Estimates from a network trained on simulations

ML-r2SCAN+rVV10 predicts that SbPS3 (Pnma) has a predicted min. direct gap of 1.43 eV.
ML-r2SCAN+rVV10 gives Na4Hg3Sn2Se9 (P1) a predicted min. direct gap of 1.53 eV.
ML-DFT (r2SCAN) gives ScZnNi3AsS8 (P212121) a predicted min. direct gap of 0.71 eV.
ML-r2SCAN+U predicts that Li7Os5O16 (P3112) has a predicted min. direct gap of 0.73 eV.